ML-r²SCAN+rVV10 predicts that H₃₁C₃₄N₂O₅F₃ [P3] has an effective mass of a hole (m*_h) of 18 m₀.

an ML model of a learned potential gives amorphous La₀.₅₇Si₀.₄₃O₁.₇₁₅ a volumetric mass density of 4.9 g/cc.

ML-r²SCAN+rVV10 with HSE06 band edges predicts that a ZnSnAs₂(101)/MgAl₂O₄(111) junction has a valence band offset (ZnSnAs₂ relative to MgAl₂O₄) of 3.0 eV.

ML-r²SCAN predicts that the (1 1 2) face of Zr₂CuSi [I4₁md] has an electron work function of 4.0 eV.

ML-r²SCAN predicts that In₂AsP(001) contacted by ZrIr₂ has an interface energy of 0.6 J/m2.

ML-r²SCAN gives Ba₆ZrSc₇Cd₄As₈ [I4/mmm] a formation energy per atom of -1.1 eV per atom.

ML-HSE06+SOC gives the Hg₀.₅₆₂₅Zn₀.₄₃₇₅S/Al₀.₇₅Ga₀.₂₅As heterojunction grown on InP(001) (remark: this method failed a lab check) a conduction band offset (Al₀.₇₅Ga₀.₂₅As relative to Hg₀.₅₆₂₅Zn₀.₄₃₇₅S) of 1.0 eV.

ML-HSE06+SOC predicts that the GaAs/Hg₀.₃₁₂₅Zn₀.₆₈₇₅S₀.₅₆₂₅Se₀.₄₃₇₅ heterojunction grown on GaAs(110) (remark: this method failed a lab check) has a valence band offset (GaAs relative to Hg₀.₃₁₂₅Zn₀.₆₈₇₅S₀.₅₆₂₅Se₀.₄₃₇₅) of 0.9 eV.

ML-r²SCAN+rVV10 gives the (111) surface of Sc3AsSe6 [C2/c] an IP of 5.6 eV.

an ML model of a dielectric-dependent hybrid+SOC gives β-Al0.5In0.25Ga1.25O3/β-Al1.5In0.25Ga0.25O3 on β-Al1.25In0.5Ga0.25O3(001) (remark: this method failed a lab check) a conduction band offset (β-Al₁.₅In₀.₂₅Ga₀.₂₅O₃ relative to β-Al₀.₅In₀.₂₅Ga₁.₂₅O₃) of 0.7 eV.

ML-r²SCAN predicts that the (0 1 1) face of Pr₄MnAgSb₃Se₂ [Pmmm] has a specific surface energy of 0.7 J/m2.

ML-r²SCAN+rVV10 with HSE06 band edges predicts that Pca21 CoAsS(010) on P42/m PdS(001) has a valence band offset (CoAsS relative to PdS) of -0.1 eV.